Estimates, from a fitted model

Columns: ML-estimated lattice constant a [ångströms]; ML-estimated characteristic Debye temperature [K]; ML-estimated enthalpy of formation [eV per atom]; ML-estimated thermal conductivity [W/(cm K)]; ML-estimated atomic volume [Å³]
Zr2Sc0.61Bi0.39C (P63/mmc) | 3.516, 381, -0.84, 0.168, 18.3
K₈IrO₆ (R3̄) | 9.06, 267, -1.40, 0.0175, 19.8
LaO₀.₆F₀.₄BiSe₂ (P4/nmm) | 4.121, 201, -1.88, 0.0114, 25
NaPrS₂ (R3̄m) | 4.135, 293, -2.06, 0.0256, 24
WFeP (P6̄2m) | 6.32, 461, -0.42, 0.093, 12.2
EuMnAsH (P4/nmm) | 4.055, 264, -0.82, 0.0413, 18.6
CeW6S8 (R-3) | 9.90, 274, -0.89, 0.0291, 18.5
Mo₃.₁₃Rh₀.₈₇ (Pm3̄n) | 4.894, 383, -0.03, 0.147, 15.2
Cr₃AuN (Pm3̄m) | 3.902, 414, -0.27, 0.104, 12.3
Sr₃Na₆Sb₄S₁₆ (R3m) | 9.25, 221, -1.08, 0.0086, 26
Li₂TiSeO₆ (R3̄) | 5.070, 589, -2.07, 0.0307, 10.2
PbBiSbSc₄ (R3̄m) | 7.82, 238, -0.82, 0.0215, 24
Cs₂RuI₆ (Fm3̄m) | 11.20, 95.4, -0.88, 0.0051, 41
V₃Mg₀.₅Co₀.₅ (Pm3̄n) | 6.137, 431, -0.04, 0.131, 14.1
TcAg₀.₂H₀.₈O₄ (I4₁/a) | 7.00, 254, -1.26, 0.0173, 13.1
CeBr₂ (P6₃/mmc) | 4.211, 152, -2.07, 0.0156, 33
Rb2CdBr4 (I4/mmm) | 5.508, 133, -1.67, 0.0070, 36
W₄Zn₂N (Fd3̄m) | 9.71, 321, -0.08, 0.125, 13.4
Mg6Cu16Si7-type Ta₆Ni₁₆Ge₇ | 8.83, 290, -0.40, 0.0464, 12.9
Zn1.2Fe1.8O4 (Fd-3m) | 8.28, 539, -1.76, 0.071, 10.6
Ba₃ScRhO₆ (R3̄c) | 9.98, 364, -2.84, 0.0152, 15.3
SnBi3.4In0.6Te7 (P-3m1) | 4.381, 152, -0.26, 0.0060, 33
Ti₅Se₄ (I4/m) | 9.97, 334, -1.16, 0.0236, 18.2
Sr₂MnCu₂S₂O₂ (I4/mmm) | 3.980, 284, -1.80, 0.0205, 15.9